A fitted model's guesses for real and hypothetical materials (not first-principles results)

Mn in Au at 500 K; ML-DFT-r2SCAN; free energy of segregation to grain boundaries 0.0 eV
monolayer PdSe2 on Al(100); ML-r2SCAN+rVV10; unrelaxed work of separation 3.7 J/m²
BeGeAsP (space group I2_12_12_1), calculated at 300 K; ML-DFT-r2SCAN; isotopically pure lattice thermal conductivity 52 W/(m K)
BaAg2SiOS3 (space group P2_1); ML-r2SCAN+rVV10; bulk modulus 53 GPa
Ca2Sb2O7 (space group Imma), C on Ca's site; ML-r2SCAN with HSE06 band edges (remark: further charges may be stable); transition level above valence band (+1/0) 2.9 eV
M'-type GdTaO4, vacancy-mediated oxygen self-diffusion, ion charge: -2, path: the easiest; ML-HSE06 on a learned potential's paths; migration barrier 0.9 eV
CsLaIr4Al4 (space group P4/nmm); ML-DFT-r2SCAN; shear modulus 32 GPa
RhAu4 (space group I4/m), single Rh ↔ Au site swap, charge: 0; ML-DFT-r2SCAN; energy to exchange two nearby atoms 0.2 eV